Machine-learning estimates for real and hypothetical materials (not simulated directly)

ML-HSE06 run on BiIn₃Te₆ (bismuth indium telluride) (space group P3̄1c), In-site Mg (remark: further charges may be stable) finished: acceptor level (−/0) below Ec = 0.80 eV
ML-r²SCAN run on intermetallic Sc₃K₅ (space group P4/mmm) finished: R_min at the reflectivity dip = 36.8 %